Machine-learning estimates, not calculations

ML-predicted DFT-r2SCAN run on polar orthorhombic HfO2 in Pca21, vacancy-mediated P diffusion on the O sublattice, q = +3 finished: migration barrier = 1.69 eV
ML-predicted DFT-HSE06 run on 4H-SiC in P63mc, Ti diffusing interstitially, q = +1 finished: migration barrier = 3.08 eV
ML-DFT-r2SCAN run on WC-type TaN in P-6m2, vacancy-mediated P diffusion on the Ta sublattice finished: migration barrier = 3.7 eV
estimated DFT-r2SCAN run on ordered zincblende InGaAs2 in P-4m2, H diffusing interstitially, q = -1 finished: migration barrier = 0.72 eV
ML-predicted DFT-r2SCAN run on wurtzite GaN in P63mc, vacancy-mediated Re diffusion on the Ga sublattice, q = +1 finished: migration barrier = 2.99 eV
surrogate DFT-r2SCAN run on zircon-type ZrSiO4 in I41/amd, N diffusing interstitially, q = -1 finished: migration barrier = 1.34 eV
surrogate DFT-r2SCAN run on α-quartz GeO2 in P3121, P diffusing interstitially, q = +3 finished: migration barrier = 1.43 eV
surrogate DFT-r2SCAN run on fcc Au in Fm-3m, vacancy-mediated As diffusion on the Au sublattice finished: migration barrier = 0.32 eV
ML-DFT-r2SCAN run on hexagonal La2O3 in P-3m1, P diffusing interstitially, q = +1 finished: migration barrier = 1.23 eV
ML-estimated DFT-r2SCAN run on monoclinic ZrO2 in P21/c, Se diffusing interstitially, q = +2 finished: migration barrier = 2.62 eV
surrogate DFT-r2SCAN run on orthorhombic NiSi in Pnma, vacancy-mediated Ru diffusion on the Si sublattice finished: migration barrier = 1.94 eV
estimated DFT-r2SCAN run on zincblende ZnTe in F-43m, Mo diffusing interstitially, q = 0 finished: migration barrier = 1.05 eV